Task: estimate the ML-r2SCAN result for monoclinic Cu₅Zn₂La₄ [P2/m].
Answer: plasma frequency 3.3 eV

Q: What does ML-r2SCAN with HSE06 band edges give for a TiB₂ contact to GaSb(110) (remark: this method failed a lab check)?
A: The Ec − EF at the interface is 0.3 eV.